The following values are all machine-learning estimates of the named functional's results, rather than calculations or measurements. Some random noise has been added.

Q: What is the surrogate DFT (r2SCAN) interfacial segregation energy for ScSb on Ge (001) with bismuth substituting for Ge at the interface (remark: an idealized interface)? A: -1.5 eV.
The surrogate DFT (r2SCAN) interfacial dopant segregation energy for phosphorus on the Si sublattice at the interface of SiGe (110) with an overlayer of VGe2 (remark: an idealized interface) is -1.45 eV.
Going by surrogate DFT (r2SCAN), the segregation energy (final minus initial energy as the dopant leaves the semiconductor interior for the best interface site) for an interstitial copper atom at the Pt2Si (ThH2 type)/Si (111) interface (remark: an idealized interface) should be -1.4 eV.
This section concerns substitutional antimony on the Si site in the interfacial region of CuAl2/Si (001) (remark: an idealized interface), whose best-site segregation energy (interface minus semiconductor interior) in surrogate DFT (r2SCAN) is -1.2 eV.
The short answer is that the surrogate DFT (r2SCAN) interface segregation energy for tin on the Ge sublattice at the Ge (001) face beneath a layer of CaSi (CrB type) (remark: an idealized interface) is -0.5 eV.
System: one scandium atom in an interstitial position at an interface site in the amorphous Al0.6Ti0.4O1.7/Si (001) stack (remark: an idealized interface; a learned potential made the glass); functional: surrogate DFT (r2SCAN); minimum segregation energy (interface minus semiconductor interior, at the most favourable site): -2.7 eV.
According to surrogate DFT (r2SCAN), the segregation energy per atom (most stable interface position minus a position inside the semiconductor) for substitutional sulfur at the interface that Si (001) forms with Ga (α-gallium) (remark: an idealized interface) equals -2.5 eV.
Result for an extra hydrogen atom between lattice sites at the Li/Ge (001) interface (remark: an idealized interface), surrogate DFT (r2SCAN) level, segregation energy: -1.01 eV.
Checked the surrogate DFT (r2SCAN) interface segregation energy (referenced to the dopant inside the semiconductor, negative if the best interface site attracts it) for an interface between PtIn2 and Ge (110) containing an interstitial niobium atom (remark: an idealized interface) and got -2.5 eV.
For bismuth on a host lattice site sitting between the WC (WC type) film and the Ge (111) surface (remark: an idealized interface), the surrogate DFT (r2SCAN) minimum segregation energy (interface minus semiconductor interior, at the most favourable site) is -0.9 eV.
In the case of a single antimony atom replacing Si at the interface that Si (111) forms with Ti3Pt5 (remark: an idealized interface), the best-site segregation energy (interface minus semiconductor interior) from surrogate DFT (r2SCAN) is -0.8 eV.
Turning to interstitial vanadium at the TaB2/SiGe (110) interface (remark: an idealized interface), the surrogate DFT (r2SCAN) segregation energy (energy change on moving the dopant from inside the semiconductor to its most stable interface site) amounts to about -2.39 eV.
Going by surrogate DFT (r2SCAN), the segregation energy (dopant energy at the best interface site minus that inside the semiconductor) for an interface between TiAl2 and Si (001) containing a single gallium atom replacing Si (remark: an idealized interface) should be about -1.03 eV.
The surrogate DFT (r2SCAN) functional places the best-site segregation energy for one zirconium atom in an interstitial position at the junction of amorphous Al0.6Si0.4O1.7 and Si (001) (remark: an idealized interface; a learned potential made the glass) at -0.33 eV.
The surrogate DFT (r2SCAN) number for the energy of segregation (dopant at the optimal interface site minus dopant in the semiconductor) of an extra fluorine atom between lattice sites at the interface between VSi2 (CrSi2 type) and SiGe (001) (remark: an idealized interface) is -1.68 eV.
For arsenic occupying one Si site where RhSi (FeSi type) meets SiGe (001) (remark: an idealized interface), surrogate DFT (r2SCAN) gives the interfacial segregation energy (energy at the preferred interface site, taking the semiconductor interior as zero) as about -0.48 eV.
The segregation energy (energy change on moving the dopant from inside the semiconductor to its most stable interface site) obtained with surrogate DFT (r2SCAN) for a substitutional antimony atom in the interfacial region of Ti3Rh5/Si (111) (remark: an idealized interface) is about -0.7 eV.
For reference, the surrogate DFT (r2SCAN) dopant segregation energy (positive if the dopant prefers the semiconductor interior to every interface site) for magnesium on the Si sublattice at the interface of Si (001) with an overlayer of amorphous HfSiO4 (remark: an idealized interface; a learned potential made the glass) is -1.0 eV.
